1. Sc4MgRhCu2 in R-3m: ML-r2SCAN meta-GGA shear modulus 34.5 GPa
2. MgRh2Si in P4/mmm, no. 123: ML-r2SCAN meta-GGA shear modulus 87 GPa
3. Ba2CeNb2AlN7 in C2, no. 5: ML-r2SCAN meta-GGA shear modulus 40.3 GPa
4. Ca2YFe6Te8As12 in P21, no. 4: ML-r2SCAN meta-GGA shear modulus 33.1 GPa
5. Na5Ni2CoMn2O10 in P1, no. 1: ML-r2SCAN+U+rVV10 shear modulus 76 GPa
6. Hf3Co2In3 in P-62m, no. 189: ML-r2SCAN meta-GGA shear modulus 69 GPa
7. Ca3Fe3Sr2 in Cmcm, no. 63: ML-r2SCAN meta-GGA shear modulus 13.2 GPa
8. LiCa6Sc6TaO18 in R-3, no. 148: ML-r2SCAN meta-GGA shear modulus 71 GPa
9. Lu3In2Pt7 in Pmmn, no. 59: ML-r2SCAN meta-GGA shear modulus 52 GPa
10. Sc2ZrRbGe2S2 in R-3m, no. 166: ML-r2SCAN meta-GGA shear modulus 38.3 GPa
11. NbScIrIn in P4mm, no. 99: ML-r2SCAN meta-GGA shear modulus 62 GPa
12. KSrSbO4·8H2O in I41md, no. 109: ML-r2SCAN meta-GGA shear modulus 16.7 GPa